Formula	Symmetry	Theory	Static dielectric constant
actinium tantalum oxide AcTaO4	P2/c	ML-DFT (r2SCAN)	15.9